Task: estimate the ML-HSE06 result for an interstitial hydrogen atom (H(i)) in sulfur [P3_121] (remark: further charges may be stable).
Answer: trap level Et − Ev (0/−1) 1.43 eV